Properties predicted by machine learning for materials that may not exist (not first-principles results).

[ML-r2SCAN] ScPt3/CdTe(001): interfacial energy γ = 0.80 J m⁻²
[ML-r2SCAN] Ca/ZnTe(001): interfacial energy γ = -3.83 J m⁻²
[ML-r2SCAN] ZrGa/BP(001): interfacial energy γ = 0.76 J m⁻²
[ML-r2SCAN] Ti3Pt on AlGaN2(000-1): interfacial energy γ = -0.85 J m⁻²
[ML-r2SCAN] Tb on β-Ga2O3(-201): interfacial energy γ = -6.93 J m⁻²
[ML-r2SCAN] TiIr3 on In2AsP(001): interfacial energy γ = 0.75 J m⁻²
[ML-r2SCAN] ZrNi2Si2 on ZnO(0001): interfacial energy γ = -1.57 J m⁻²
[ML-r2SCAN] Hf5Ge3/InGaP2(001): interfacial energy γ = -0.10 J m⁻²
[ML-r2SCAN] Tl/AlGaN2(000-1): interfacial energy γ = 2.07 J m⁻²
[ML-r2SCAN] Ir on AlGaN2(000-1): interfacial energy γ = 1.80 J m⁻²
[ML-r2SCAN] Cr3Ge/CdZnTe2(001): interfacial energy γ = 1.70 J m⁻²
[ML-r2SCAN] Yb on 6H-SiC(0001): interfacial energy γ = 1.08 J m⁻²
[ML-r2SCAN] ScCu2Ga on AlN(10-10): interfacial energy γ = 1.23 J m⁻²
[ML-r2SCAN] Pt2Ge/GaN(000-1): interfacial energy γ = 1.06 J m⁻²
[ML-r2SCAN] Ta2Co/BeTe(001): interfacial energy γ = 1.27 J m⁻²
[ML-r2SCAN] Ru on GaAs(001): interfacial energy γ = 1.44 J m⁻²